Machine-learning estimates, not calculations

crystal, method, remark, ideal work of separation [J m⁻²]
Y(0001)/baddeleyite-type HfO2(001), estimated r²SCAN+rVV10, this method failed a lab check: a work of adhesion's change between two substrates, 2.34
P-62m Pd2Si(0001) grown on P-3m1 ZrS2(0001), estimated r²SCAN+rVV10, this method failed a lab check: work of separation, 1.11
P63/mmc MnAs(10-10) on P3121 GeO2(10-10), estimated r²SCAN+rVV10, this method failed a lab check: work of separation, 1.55
Pnma Sr3SiO(100) grown on Pm-3m K3AuO(110), estimated r²SCAN+rVV10, -, 1.32
Fe(110) on NbN(110) (rock salt structure), estimated r²SCAN+rVV10, "this method has passed no lab check, and failed one on pairs that react", 4
P6/mmm TiB2(10-12) grown on Im-3m Ta(100), estimated r²SCAN+rVV10, -, 4.53
I4/mcm CuAl2(101) on Cmcm NiB(110), estimated r²SCAN+rVV10, -, 3.38
Pm-3m Ba3SnO(110) grown on Pm-3m KTaO3(110), estimated r²SCAN+rVV10, this method failed a lab check: work of separation, 0.89
P6/mmm ZrB2(10-11) grown on Fm-3m ScB12(110), estimated r²SCAN+rVV10, -, 3.99
Pbcm PbO(100) on Pnnm CaCl2(010), estimated r²SCAN+rVV10, -, 0.21
Fm-3m Pd(111) on Cmcm Nb2B3(010), estimated r²SCAN+rVV10, -, 4.92
P6/mmm ScB2(0001) on I4/mcm Fe2B(101), estimated r²SCAN+rVV10, -, 4.87
Fm-3m YH2(111) grown on P63/mcm Ti5Si3(0001), estimated r²SCAN+rVV10, -, 2
AgMg(110)/Ni2B(101), estimated r²SCAN+rVV10, "this method has passed no lab check, and failed one on pairs that react", 2.96
P6222 NbGe2(10-10) grown on Fm-3m YN(100), estimated r²SCAN+rVV10, this method failed a lab check: work of separation, 1.87
Fd-3m LiGa(111) grown on Fm-3m Ar(111), estimated r²SCAN+rVV10, this method failed a lab check: work of separation, 0.08
Pm-3m YB6(110) grown on Pm-3m TlBr(110), estimated r²SCAN+rVV10, this method failed a lab check: work of separation, 1.14
P63/mmc Sr(10-10) on Pm-3m Ni3Si(100), estimated r²SCAN+rVV10, -, 2.48
Pm-3m NbO(100) grown on P63/mmc NiAs(10-11), estimated r²SCAN+rVV10, -, 3.26
Fm-3m Ag(100) grown on P6/mmm TiB2(10-11), estimated r²SCAN+rVV10, -, 2.29
Im-3m Ir3Ge7(100) on P42/mnm CrO2(100), estimated r²SCAN+rVV10, -, 1.46
Cu3Au(111)/HfN(001), estimated r²SCAN+rVV10, "this method has passed no lab check, and failed one on pairs that react", 2.71
Cu(111)/NbSi2(0001), estimated r²SCAN+rVV10, "this method has passed no lab check, and failed one on pairs that react", 3.32
Pm-3m MgAu(110) on P63/mmc Ta2AlC(0001), estimated r²SCAN+rVV10, -, 3.45